# Learned estimates of DFT results for real and hypothetical materials

compound  space group  theory  spin splitting ΔEVB [meV]
In₂TlKBr₄  P2/m  ML-r²SCAN + SOC  0.0